Within ML-r²SCAN+rVV10 with HSE06 band edges, ZrIr₃(110)/SnO₂(100), coincidence cell 2 (remark: this method failed a lab check) is found to have a Schottky barrier to the conduction band of -0.18 eV.